Estimated by a model fitted to DFT

1. hexagonal YCu₅(101̄0) grown on hcp erbium(101̄0): surrogate r2SCAN+rVV10 work of separation (WoS) 3.05 J/m2
2. orthorhombic ditungsten carbide (010) grown on rhombohedral LiRhO₂(0001): surrogate r2SCAN+rVV10 (remark: this method failed a lab check: work of separation) work of separation (WoS) 1.62 J/m2
3. cubic FeCo(110) grown on orthorhombic aluminum titanate (010): surrogate r2SCAN+rVV10 (remark: this method failed a lab check: work of separation) work of separation (WoS) 1.63 J/m2
4. Heusler Co₂MnGe(110) grown on cubic barium zirconate (110): surrogate r2SCAN+rVV10 (remark: this method failed a lab check: work of separation) work of separation (WoS) 1.74 J/m2
5. orthorhombic tantalum(V) nitride (001) grown on orthorhombic Y₃TaO₇(100): surrogate r2SCAN+rVV10 work of separation (WoS) 1.78 J/m2
6. orthorhombic scandium monogermanide (001) grown on hexagonal dysprosium(101̄1): surrogate r2SCAN+rVV10 work of separation (WoS) 2.17 J/m2
7. P6/mmm NbB2(10-11) on I4/mmm Cs2HgO2(101): surrogate r2SCAN+rVV10 (remark: this method failed a lab check: work of separation) work of separation (WoS) 0.42 J/m2
8. lanthanum indate (100) (orthorhombic perovskite type)/cerium(111) interface: surrogate r2SCAN+rVV10 (remark: this method failed a lab check: a work of adhesion's change between two substrates) interfacial cleavage energy 3.04 J/m2
9. Pm-3m ThTe(111) on P3221 SiO2(10-10): surrogate r2SCAN+rVV10 (remark: this method failed a lab check: work of separation) work of separation (WoS) 3.23 J/m2
10. rhombohedral aluminum fluoride (011̄2) grown on MoSi2-type OsAl₂(101): surrogate r2SCAN+rVV10 work of separation (WoS) 0.56 J/m2
11. hexagonal carbon(0001) grown on cubic tantalum carbide (100): surrogate r2SCAN+rVV10 work of separation (WoS) 0.61 J/m2
12. Pm-3m TbMg(100) on Fm-3m Pd(111): surrogate r2SCAN+rVV10 work of separation (WoS) 4.22 J/m2
13. tantalum nitride (101̄0) [P6̄m2] grown on orthorhombic tetraindium triselenide (010): surrogate r2SCAN+rVV10 (remark: this method failed a lab check: work of separation) work of separation (WoS) 0.4 J/m2
14. α-V₂C(110) grown on cubic beryllium selenide (110): surrogate r2SCAN+rVV10 (remark: this method failed a lab check: work of separation) work of separation (WoS) 2.33 J/m2
15. orthorhombic Ti₃B₄(001) grown on cubic thallium bromide (110): surrogate r2SCAN+rVV10 (remark: this method failed a lab check: work of separation) work of separation (WoS) 1.13 J/m2
16. orthorhombic barium germanate (001) grown on tetragonal scandium phosphate (110): surrogate r2SCAN+rVV10 work of separation (WoS) 0.81 J/m2